Surrogate-model predictions

Compound	Method	Remark	Work of separation [J/m²]
I4/mmm HfH2(101) on Fm-3m NiSi2(111)	estimated r2SCAN+rVV10	-	2.4
Pm-3m HoTl(111) grown on R-3m boron suboxide (10-11)	estimated r2SCAN+rVV10	this method failed a lab check: work of separation	3.2
Ibam silicon disulfide (100) grown on P-3m1 platinum disulfide (0001)	estimated r2SCAN+rVV10	-	0.1
P6/mmm titanium diboride (10-12) grown on Fm-3m lead sulfide (111)	estimated r2SCAN+rVV10	this method failed a lab check: work of separation	2.2
Im-3m molybdenum(110) grown on Cmc21 molybdenum diphosphide (021)	estimated r2SCAN+rVV10	-	3.7
Fm-3m Co2MnGe(100) grown on P-3m1 lanthanum oxyselenide (01-11)	estimated r2SCAN+rVV10	this method failed a lab check: work of separation	1.7
I41md niobium arsenide (103) grown on P63/mmc PtSb(10-10)	estimated r2SCAN+rVV10	-	1
Pm-3m PrCd(100) on Aem2 Bi2TeO5(100)	estimated r2SCAN+rVV10	this method failed a lab check: work of separation	3.6